- a-SiSnGeTiOx (Si:Sn:Ge:Ti = 45:38:9:8): ML-r²SCAN+rVV10 (remark: a learned potential made the glass) density 4.00 g/cm³
- a-Zr₀.₄₉Ti₀.₃₁Pb₀.₂Ox: ML-r²SCAN+rVV10 (remark: a learned potential made the glass) density 5.70 g/cm³